At the ML-r2SCAN level, glassy Zr17.3Mg8.5Ta4.9Si4.6O64.7 (remark: a learned potential made the glass) shows a static dielectric constant of 17.3.
According to ML-r2SCAN, glassy In27.7P7.5Sr2.2O62.5 (remark: a learned potential made the glass) has a static dielectric constant of 13.5.
At the ML-r2SCAN level, glassy Sn18.3Zn14.5Zr5.3O61.8 (remark: a learned potential made the glass) shows a static dielectric constant of 15.8.
At the ML-r2SCAN level, amorphous Al40B31Si29 oxynitride with 33% N (remark: a learned potential made the glass) shows a static dielectric constant of 6.65.